Surrogate-model predictions

{"compound": "cubic HoTe(100)/trirutile MgTa₂O₆(100) stack", "method": "estimated r2SCAN+rVV10", "remark": "this method failed a lab check: work of separation", "work of separation (WoS) [J/m2]": 0.92}
{"compound": "cubic TiIr₃(110)/tetragonal CuAlS₂(101) stack", "method": "estimated r2SCAN+rVV10", "remark": "this method failed a lab check: work of separation", "work of separation (WoS) [J/m2]": 2.17}
{"compound": "hexagonal TiSe(101̄0)/trirutile Bi₂MgO₆(110) stack", "method": "estimated r2SCAN+rVV10", "remark": "this method failed a lab check: work of separation", "work of separation (WoS) [J/m2]": 3.37}
{"compound": "tetragonal CoPt(001)/hexagonal Ru(101̄0) stack", "method": "estimated r2SCAN+rVV10", "work of separation (WoS) [J/m2]": 5.13}
{"compound": "orthorhombic W₂C(101)/rhombohedral MgAl₂Se₄(0001) stack", "method": "estimated r2SCAN+rVV10", "remark": "this method failed a lab check: work of separation", "work of separation (WoS) [J/m2]": 0.96}
{"compound": "AgMg(110) on Pd2Si(10−11) (Fe2P structure)", "method": "estimated r2SCAN+rVV10", "remark": "this method has passed no lab check, and failed one on pairs that react", "interfacial cleavage energy [J/m2]": 2.3}
{"compound": "tetragonal BaS₃(001)/tetragonal RuIn₃(001) stack", "method": "estimated r2SCAN+rVV10", "work of separation (WoS) [J/m2]": 1.26}
{"compound": "cubic CaO(100)/trirutile MgSb₂O₆(101) stack", "method": "estimated r2SCAN+rVV10", "work of separation (WoS) [J/m2]": 1}